# Output of a DFT surrogate for materials that may not exist

ML-r2SCAN run on Ni₂LaCaGe₄ [#38] finished: plasma frequency = 4.45 eV
ML-r2SCAN run on BaAlTe3 [Cmcm] finished: plasma frequency = 3.39 eV
ML-r2SCAN run on TiZr5C4 [P21] finished: plasma frequency = 2.42 eV
ML-r2SCAN run on PtIrTaLa₂ [#25] finished: plasma frequency = 3.38 eV
ML-r2SCAN run on Sc₂OS [#166] finished: plasma frequency = 3.18 eV
ML-r2SCAN run on Zn₂Co₂ZrMg [#164] finished: plasma frequency = 2.76 eV
ML-r2SCAN run on RhPtPd₃Cu₃Co₃ [#187] finished: plasma frequency = 5.11 eV
ML-r2SCAN, from the Fermi surface run on AuIr₂RhLa₆ [#146] finished: mean plasma frequency = 2.13 eV
ML-r2SCAN run on Si3SbAs4 [Cmmm] finished: plasma frequency = 4.93 eV
ML-r2SCAN run on tetragonal Heusler SnFeRh₂ finished: plasma frequency = 5.43 eV
ML-r2SCAN run on Al₁₂Mn₇ [#2] finished: plasma frequency = 1.90 eV
ML-r2SCAN run on Ta10Bi2AsPb [Pbam] finished: plasma frequency = 2.52 eV
ML-r2SCAN run on PtRhTiY [#216] finished: plasma frequency = 5.10 eV
ML-r2SCAN run on Al₂Pd₈Sc [#97] finished: plasma frequency = 4.16 eV
ML-r2SCAN run on YScSiS [Cmcm] finished: plasma frequency = 3.05 eV
ML-r2SCAN run on Nb₂Ni₅Co [#71] finished: plasma frequency = 3.08 eV
ML-r2SCAN run on GaPt₈Ru₂ [#12] finished: plasma frequency = 3.24 eV
ML-r2SCAN run on CuGaLa₃Ca₃ [#2] finished: plasma frequency = 1.68 eV
ML-r2SCAN run on Nd3CS [Cmcm] finished: plasma frequency = 2.37 eV
ML-r2SCAN run on InZn₂Sn [#38] finished: plasma frequency = 8.29 eV
ML-r2SCAN run on LaSc5Ag4 [P4/mmm] finished: plasma frequency = 3.83 eV
ML-r2SCAN run on Ir₆W₅V [#71] finished: plasma frequency = 5.30 eV
ML-r2SCAN+rVV10 run on AuSn3Se4 [I4/mmm] finished: plasma frequency = 3.97 eV
ML-r2SCAN run on Y5AlMg4 [P4/mmm] finished: plasma frequency = 2.88 eV